Approximate values from a learned model for known or invented materials (not calculations)

Within ML-DFT (r2SCAN), Cr₂Si (P6₂22) is found to have a ΔHf of -0.1 eV/atom. Within ML-r²SCAN+rVV10, PbS2O3 (Pbca) is found to have a ΔHf of -1.2 eV/atom. Within ML-hybrid DFT (HSE06), LiNbFeGa (F-43m) is found to have a ΔHf of -0.1 eV/atom. Within ML-r²SCAN+rVV10, C38H38O2 (P-1) is found to have a ΔHf of -0.1 eV/atom. TlF3 (P42/m) was studied in ML-HSE06+D3, where its ΔHf equals -1.8 eV/atom. TmNbB₄ (P6/mmm) was studied in ML-DFT (r2SCAN), where its ΔHf equals -0.9 eV/atom. Na2ZrGeS4 (P2/c) was studied in ML-r²SCAN+rVV10, where its ΔHf equals -1.3 eV/atom. Within ML-hybrid DFT (HSE06), Ag2Os9O27 (Cm) is found to have a ΔHf of -0.8 eV/atom. Within ML-DFT (r2SCAN), Ti₁₀Ge₇ (P-31m) is found to have a ΔHf of -0.8 eV/atom. Sr₂Ca₄Al₉Ga₉ (P4/mmm) was studied in ML-DFT (r2SCAN), where its ΔHf equals -0.4 eV/atom. Within ML-r²SCAN+rVV10, Y₄In₄O₁₁ (P1) is found to have a ΔHf of -2.8 eV/atom. Mg3Co2GeS8 (Pc) was studied in ML-hybrid DFT (HSE06), where its ΔHf equals -0.9 eV/atom. Within ML-DFT (r2SCAN), Li₃Sc₂Sn₃ (P6₃/mcm) is found to have a ΔHf of -0.5 eV/atom. AgMnAl5 (P4/mmm) was studied in ML-DFT (r2SCAN), where its ΔHf equals -0.1 eV/atom. Fr3Zn3CdBr5Cl6 (I222) was studied in ML-r²SCAN+rVV10, where its ΔHf equals -1.6 eV/atom. EuH₂ (Pnnm) was studied in ML-DFT (r2SCAN), where its ΔHf equals -0.6 eV/atom.